# Output of a DFT surrogate (not first-principles results)

Crystal, Theory, Schottky barrier to the conduction band [eV]
tetragonal zirconia-type ZrO₂(001)–Cu(111) interface, ML-r2SCAN+rVV10 with HSE06 band edges, 1.17
ScN(001)–Ta(110) interface, ML-r2SCAN+rVV10 with HSE06 band edges, -0.46
SnO₂(101)–Mo(110) interface, ML-r2SCAN+rVV10 with HSE06 band edges, -0.31
Al-terminated LiAlO₂(101)–CuPd(110) interface, ML-r2SCAN+rVV10 with HSE06 band edges, 3.56
LaOCl(001)–Na(110) interface, ML-r2SCAN+rVV10 with HSE06 band edges, 0.50
MgWO₄(−111)–Ta(110) interface, ML-r2SCAN+rVV10 with HSE06 band edges, 0.72
La₂SiO₅(−101)–Nb(110) interface, ML-r2SCAN+rVV10 with HSE06 band edges, 1.94
baddeleyite-type HfO₂(111)–Pd(111) interface, ML-r2SCAN+rVV10 with HSE06 band edges, 2.46
Ni(111) on PbF2(111) (fluorite structure), ML-r2SCAN+rVV10 with HSE06 band edges, 2.38
Li₂O(110)–Cu(111) interface, ML-r2SCAN+rVV10 with HSE06 band edges, 3.66
AlF₃(10−10)–Sb(0001) interface, ML-r2SCAN+rVV10 with HSE06 band edges, 2.19
Ru(0001) on CaWO4(001) (scheelite structure), ML-r2SCAN+rVV10 with HSE06 band edges, 1.46